Surrogate-model predictions for possibly hypothetical materials (not simulated directly)

ML-r2SCAN+rVV10 and r2SCAN gives C6H12Cl2GeSe2 in Cmc21 a polaronic electron mass of 3.1 mₑ.
ML-DFT (r2SCAN) predicts that Gd2ZrPdPb3O12 in C2/c, No. 15 has an average energy of the polar longitudinal-optic modes of 51 meV.
ML-DFT (r2SCAN) gives Ti12Ga12Mo5N5 in P-4, No. 81 a reflectivity for light of wavelength 650 nm of 55 %.
ML-DFT (r2SCAN) gives Ti2Mo2Ru in R-3m a light transmittance τ_v of a 10 nm layer of 13 %.
ML-r2SCAN+rVV10 shifted to the HSE06 gap predicts that CdH10C3S2N in P1, No. 1 has an α_dir(589 nm) of 0 per μm.
ML-r2SCAN+rVV10 predicts that CdSc2Se4 in Fd-3m has an E_coh of 4.5 eV atom⁻¹.
ML-DFT (r2SCAN) gives Y3O4I in Cmcm, No. 63 a h⁺ polaron binding energy of 196 meV.
ML-DFT (r2SCAN) gives Ce4Cr2InGaCo2 in P-3m1, No. 164 a root mean square (RMS) electron velocity on the Fermi surface of 1.7 ×10⁵ m/s.
ML-DFT (r2SCAN) gives CoNiSnPd in Pm-3m, No. 221 a mean atomic volume of 14 Å³/atom.
ML-DFT (r2SCAN) predicts that Hf3As4C6 in R-3m, No. 166 has a R at the reflectance dip of 32 %.
ML-DFT (r2SCAN) predicts that Zr8InGe4 in Pm-3m, No. 221 has an imaginary part of the dielectric constant due to interband transitions at 0.5 eV of 65.
ML-r2SCAN+rVV10 predicts that Pd (001) on a Ta2Si (112) substrate has a metal–substrate distance of 1.5 Å.
ML-r2SCAN+rVV10 with HSE06 band edges predicts that La on the Se site (LaSe) in lead monoselenide in Fm-3m, No. 225 (under the most favorable growth conditions for the defect) (remark: further charges may be stable) has a formation energy in the +1 charge state with the Fermi level at the valence band maximum of 2.1 eV.
ML-r2SCAN+rVV10 predicts that Co (0001) on a TiN (110) substrate has a metal–substrate distance of 2.0 Å.
ML-r2SCAN+rVV10 shifted to the HSE06 gap predicts that C2H6N3O4AsS in Cc, No. 9 has an α_dir(589 nm) of 0 per μm.
ML-r2SCAN+rVV10 predicts that CaScAuSe3 in Cmcm, No. 63 has a 13 component of the elastic stiffness tensor in Voigt notation of 35 GPa.